formula, space group, method, absorption of a small sphere in water (700 to 1350 nm) [μm²/μm³]
Au₃Pt₃Pd₁₉V₂Sc₃, P3m1, ML-DFT-r2SCAN, 3.81
Pt₅SnSi (platinum tin silicide), P4/mmm, ML-DFT-r2SCAN, 2.61
As2Pd5Ni5, C2/m, ML-DFT-r2SCAN, 4.19
Ir2Pd9Pt, P4/mmm, ML-DFT-r2SCAN, 2.07
NiRhSi (nickel rhodium silicide), P4/nmm, ML-DFT-r2SCAN, 5.85
AgGe₂SiSe₄, Fmm2, ML-DFT-r2SCAN, 4.82
SrPd₆Pt₆ intermetallic, Immm, ML-DFT-r2SCAN, 3.45
Ni₂NbZn intermetallic, P6₃/mmc, ML-DFT-r2SCAN, 3.93
Zr₆NiNb intermetallic, I4/mmm, ML-DFT-r2SCAN, 3.74
NbCoGaRu intermetallic, Pmmm, ML-DFT-r2SCAN, 3.72
Mg2NiZn6, P42/mnm, ML-DFT-r2SCAN, 2.78
Al₂Pd₈Po, P4/mmm, ML-DFT-r2SCAN, 3.21
Zn₃Ni₈ intermetallic, Pm3̄m, ML-DFT-r2SCAN, 3.71
Sn₂Co₂Ga₉HoCa₈, R32, ML-DFT-r2SCAN, 4.70
Lu₄AsTeSe₂, P2/m, ML-r2SCAN+rVV10, 13.7
BaAuSi₃ (barium gold silicide), P1, ML-DFT-r2SCAN, 5.40
Zr₄IrGa intermetallic, I422, ML-DFT-r2SCAN, 4.06
ScMgCo₂Ge₂ (scandium magnesium cobalt germanide), P4mm, ML-DFT-r2SCAN, 6.58
Ag₆ZnGe₂ (silver zinc germanide), C2/m, ML-DFT-r2SCAN, 3.25
Y2Mg2InAg2Ir, Immm, ML-DFT-r2SCAN, 5.71
IrIn₃Ga intermetallic, Fmmm, ML-DFT-r2SCAN, 4.61
Ti₅Cu₂Si₂ (titanium copper silicide), Cc, ML-DFT-r2SCAN, 5.09
Ge₂AuZnN, I4̄, ML-DFT-r2SCAN, 5.20
Cu₆AuGa₂ intermetallic, Immm, ML-DFT-r2SCAN, 2.16
Hf6Mg2P, P4/mmm, ML-DFT-r2SCAN, 4.67
Mg₅RhIn₆ intermetallic, Immm, ML-DFT-r2SCAN, 2.93
FeCo₂Pd intermetallic, P4/mmm, ML-DFT-r2SCAN, 4.17
CsBi30Pd21Au9O14, P-3m1, ML-r2SCAN+rVV10, 5.74
Ba₃Cu₇P₂ (barium copper phosphide), R3̄m, ML-DFT-r2SCAN, 7.47
La₄RhPt intermetallic, Cmmm, ML-DFT-r2SCAN, 5.29
Ba2Ga3AuBi4, P-4m2, ML-r2SCAN+rVV10, 4.98
W₄AlZr₂C₄O, Pmma, ML-DFT-r2SCAN, 5.08